ML estimates.

With ML-r2SCAN meta-GGA, we obtain for Co9Pt5B4 [P-62m] a ħω_p,min of 2.93 eV.
With ML-r2SCAN meta-GGA, we obtain for CrRh9Al2 [Cc] a ħω_p,min of 2.56 eV.